Surrogate-model predictions

Calculations on orthorhombic W$_2$C (101) on top of hexagonal NbN (10$\bar{1}$2) with surrogate r2SCAN+rVV10 yield a work of separation of 4.97 J/m².
Calculations on Pnnm NiSb2(010) on P21/c As2Se3(010) with surrogate r2SCAN+rVV10 (remark: this method failed a lab check: work of separation) yield a work of separation of 0.33 J/m².
Calculations on tetragonal MoSi$_2$ (101) on top of hexagonal Dy (10$\bar{1}$0) with surrogate r2SCAN+rVV10 yield a work of separation of 3.6 J/m².
Calculations on Tl (0001) on TiO2-terminated BaTiO$_3$ (001) (cubic perovskite type) with surrogate r2SCAN+rVV10 (remark: this method failed a lab check: a work of adhesion's change between two substrates) yield a work of separation of 0.72 J/m².
With surrogate r2SCAN+rVV10, we obtain for scheelite-type ZrGeO$_4$ (112) on top of chalcopyrite AgAlTe$_2$ (101) a work of separation of 0.74 J/m².
Calculations on orthorhombic NiGe (011) on top of cubic SrCl$_2$ (111) with surrogate r2SCAN+rVV10 (remark: this method failed a lab check: work of separation) yield a work of separation of 0.26 J/m².
Calculations on monoclinic PbTi$_3$O$_7$ (001) on top of cubic AlP (111)A with surrogate r2SCAN+rVV10 yield a work of separation of 1.84 J/m².
Calculations on CsCl-type YbIn (100) on top of hexagonal Zr$_5$Al$_3$C (10$\bar{1}$0) with surrogate r2SCAN+rVV10 yield a work of separation of 2.52 J/m².
With surrogate r2SCAN+rVV10, we obtain for P213 PtAl(100) on R-3m Bi2Se3(0001) (remark: this method failed a lab check: work of separation) a work of separation of 0.75 J/m².
Calculations on pyrochlore Lu$_2$Sn$_2$O$_7$ (110) on top of cubic InAs (110) with surrogate r2SCAN+rVV10 yield a work of separation of 0.8 J/m².
Calculations on tetragonal Sr$_2$TiO$_4$ (001) on top of tetragonal SnF$_4$ (001) with surrogate r2SCAN+rVV10 yield a work of separation of 0.54 J/m².
With surrogate r2SCAN+rVV10, we obtain for marcasite-type CuSe$_2$ (010) on top of hexagonal WN (10$\bar{1}$2) a work of separation of 3.4 J/m².
With surrogate r2SCAN+rVV10, we obtain for NiAs-type RhTe (10$\bar{1}$0) on top of cubic ErSb (100) a work of separation of 0.75 J/m².
Calculations on cubic TiN (100) on top of hexagonal YGa$_2$ (11$\bar{2}$0) with surrogate r2SCAN+rVV10 yield a work of separation of 1.38 J/m².
Calculations on I4/m Ti5Se4(100) on P63/mmc TiSe(10-10) with surrogate r2SCAN+rVV10 yield a work of separation of 0.99 J/m².
Calculations on antiperovskite Ti$_3$AlN (100) on top of cubic TiC (100) with surrogate r2SCAN+rVV10 yield a work of separation of 2.83 J/m².
With surrogate r2SCAN+rVV10, we obtain for cubic Nb$_3$Pt (111) on top of hexagonal Nb$_2$AlC (0001) a work of separation of 4.4 J/m².
Calculations on In(101) on TaN-ended TaN(11−21) (ε-TaN structure) with surrogate r2SCAN+rVV10 (remark: this method has passed no lab check, and failed one on pairs that react) yield a work of separation of 1.84 J/m².
Calculations on Zn (0001) on AlN (11$\bar{2}$0) (wurtzite type) with surrogate r2SCAN+rVV10 (remark: this method failed its lab check) yield a work of separation of 1.27 J/m².
With surrogate r2SCAN+rVV10, we obtain for La (111) on Ta$_2$O$_5$ (110) (B-type pentoxide type) (remark: this method failed a lab check: a work of adhesion's change between two substrates) a work of separation of 2.43 J/m².
Calculations on rhombohedral RbLaO$_2$ (0001) on top of trigonal SnSe$_2$ (0001) with surrogate r2SCAN+rVV10 yield a work of separation of 0.37 J/m².
With surrogate r2SCAN+rVV10, we obtain for R-3m Ba2NF(10-14) on P4mm BaTiO3(100) a work of separation of 3.12 J/m².
With surrogate r2SCAN+rVV10, we obtain for TiN (001) on SrF$_2$ (111) (fluorite type) (remark: this method failed a lab check: a work of adhesion's change between two substrates) a work of separation of 0.53 J/m².
With surrogate r2SCAN+rVV10, we obtain for hexagonal MnAs (10$\bar{1}$1) on top of trigonal CaMg$_2$As$_2$ (0001) (remark: this method failed a lab check: work of separation) a work of separation of 1.09 J/m².
With surrogate r2SCAN+rVV10, we obtain for P-6m2 WN(10-10) on Fm-3m ZrN(100) a work of separation of 2.44 J/m².
With surrogate r2SCAN+rVV10, we obtain for tetragonal CuInSe$_2$ (110) on top of tetragonal AlGaAs$_2$ (112) [zincblende (110)] a work of separation of 1.44 J/m².
With surrogate r2SCAN+rVV10, we obtain for Ni(111) on YPO4(100) (zircon structure) (remark: this method failed a lab check: a work of adhesion's change between two substrates) a work of separation of 0.9 J/m².
With surrogate r2SCAN+rVV10, we obtain for hexagonal C (0001) on top of tetragonal MgF$_2$ (110) (remark: this method failed a lab check: work of separation) a work of separation of 0.26 J/m².
With surrogate r2SCAN+rVV10, we obtain for AlB2-type YSi$_2$ (10$\bar{1}$1) on top of tetragonal Zr$_5$Te$_4$ (100) a work of separation of 1 J/m².
With surrogate r2SCAN+rVV10, we obtain for cubic LaMg$_2$ (110) on top of cubic GeTe (100) (remark: this method failed a lab check: work of separation) a work of separation of 2.19 J/m².
Calculations on hexagonal ScTe (10$\bar{1}$1) on top of bcc Na (110) with surrogate r2SCAN+rVV10 yield a work of separation of 0.69 J/m².
With surrogate r2SCAN+rVV10, we obtain for cubic HfRu (111) on top of orthorhombic YGe$_3$ (001) a work of separation of 3.61 J/m².